Machine-learning estimates, not calculations

| Formula | Method | Remark | Work of separation W_sep [J/m^2] |
|---|---|---|---|
| yttrium(0001) on top of rutile-type magnesium fluoride (110) | surrogate r2SCAN+rVV10 | this method failed a lab check: a work of adhesion's change between two substrates | 0.96 |
| bcc potassium(110)/pyrochlore lanthanum zirconate (110) interface | surrogate r2SCAN+rVV10 | this method failed a lab check: work of separation | 0.34 |
| tetragonal CoPt(101)/tetragonal Sr2ZnN2(001) interface | surrogate r2SCAN+rVV10 | this method failed a lab check: work of separation | 1.25 |
| chalcopyrite silver aluminum telluride (110)/cubic lead selenide (110) interface | surrogate r2SCAN+rVV10 | - | 0.77 |
| cerium(001) on top of tugarinovite-type molybdenum dioxide (010) | surrogate r2SCAN+rVV10 | this method has passed no lab check, and failed one on pairs that react | 3.23 |
| rhombohedral lanthanum aluminate (10-14)/rhombohedral RbSmO2(10-14) interface | surrogate r2SCAN+rVV10 | - | 0.98 |
| P4/mmm MnPd(001) on P42/nmc ZrO2(100) | surrogate r2SCAN+rVV10 | this method failed a lab check: work of separation | 1.63 |
| C2/m Ni3Sn4(20-1) on Fm-3m Th(110) | surrogate r2SCAN+rVV10 | - | 2.89 |